Predictions of a model fitted to DFT

ML-DFT (r2SCAN) run on Li2Pd6Ag5Ge2Si3 (P4/mmm) finished: magnetic moment = 0.000 μB/atom
ML-DFT (r2SCAN) run on Sr2IrZn6 (P-3m1) finished: ε″ (interband, 0.5 eV) = 72
ML-r2SCAN+U run on MnTiO4 (Pnc2) finished: valence band DOS mass = 3.04 mₑ
ML-DFT (r2SCAN) run on La3ScPt4 (Pmm2) finished: C13 = 74 GPa
ML-DFT (r2SCAN) run on Ga5Si (Cm) finished: CIE L* = 92.7
ML-r2SCAN+rVV10 run on Ga4O3 (Pnnm) finished: valence band DOS mass = 1.48 mₑ
ML-r2SCAN with HSE06's shift run on a-Sc0.41Hf0.35Mg0.24O1.555 (remark: a learned potential made the glass; this method failed a lab check) finished: refractive index at a wavelength of 633 nm = 2.017
ML-DFT (r2SCAN) run on NbAlB4Rh5 (Pmma) finished: C66 = 117.7 GPa
ML-DFT (r2SCAN) run on WCrGe2 (P63/mmc) finished: largest local spin moment inside an integration sphere = 2.51 μB
ML-r2SCAN+rVV10 run on Ba4Sr3Ca9S16 (I4/m) finished: electron mass parallel to the c-axis = 0.48 mₑ
ML-DFT (r2SCAN) run on Mn3Te4 (C2/m) finished: mass density = 6.17 g/cm^3
ML-hybrid DFT (HSE06) run on Na2PdSe2 (Cmc21) finished: birefringence = 0.921
ML-DFT (r2SCAN) run on V2RuSi6 (C2) finished: Fröhlich electron-phonon coupling parameter for holes = 0.304
ML-r2SCAN+U shifted to the HSE06 gap run on Mn3GeO8 (R-3m) finished: direct optical absorption onset E_onset at 10 μm⁻¹ = 3.97 eV
ML-r2SCAN shifted to the HSE06 gap run on Li2FePaF8 (I-4) finished: RI at 589 nm = 1.55
ML-hybrid DFT (HSE06) run on Tl5Zn4SiB6HO18 (P-1) finished: sub-bandgap reflectance = 0.085
ML-r2SCAN+rVV10 shifted to the HSE06 gap run on C8H12Cl2N6O4 (C2/c) finished: direct optical absorption onset E_onset at 10 μm⁻¹ = 4.08 eV
ML-DFT (r2SCAN) run on Zr2RuPdCu2Al2 (P-4m2) finished: unscreened plasma energy of the conduction electrons = 3.66 eV
ML-DFT (r2SCAN) run on IrNb4 (P6/mmm) finished: min(E_non-FM) − EFM = 0 meV per magnetic atom
ML-r2SCAN+U run on CuGd2O4 (I41/amd) finished: vibrational contribution to the free energy at 100 K = 51.0 meV atom⁻¹
ML-DFT (r2SCAN) run on La2Au4SnPd3 (P-4m2) finished: mass density = 11.8 g/cm^3
ML-DFT (r2SCAN) run on KAs3Mn(CN)6 (P312) finished: B/G = 2.42
ML-r2SCAN+rVV10 run on FeCd15Sn16Sb16As16 (R3m) finished: maximum on-site magnetic moment = 3.22 μB
ML-DFT (r2SCAN) run on NbBiSb (Pmn21) finished: imaginary part of the dielectric function at 633 nm = 22.0
ML-r2SCAN+U run on Fe2V9Si4O24 (C2/m) finished: spacing of the two lowest conduction bands in the spin channel of the CBM = 0.04 eV
ML-DFT (r2SCAN) run on CaTi16In3Ir20 (P4/mmm) finished: resistivity × MFP, worst axis = 50.0 ×10⁻¹⁶ Ω m²
ML-r2SCAN+D4 run on Sb2As2OGe2S3 (P-1) finished: predicted Eg (direct) = 1.16 eV
ML-DFT (r2SCAN) run on Ti4CuAg (P4/mmm) finished: rms band velocity at the Fermi level = 3.60 ×10⁵ m/s
ML-r2SCAN+U run on Ba5Y8Mn4O21 (I4/m) finished: vibrational contribution to the free energy at 298 K = 16 meV atom⁻¹
ML-DFT (r2SCAN) run on ZrTaZnBi3O10 (Cc) finished: frequency of the strongest IR mode = 282 cm-1
ML-DFT (r2SCAN) run on CsTi3O(AsO4)(As2O7)2 (Cm) finished: largest thickness-shear coupling k² = 1.7 %
ML-r2SCAN+rVV10 run on tetragonal MnF2(100)/hexagonal MoTe2(0001) interface finished: interface dipole potential = 0.25 eV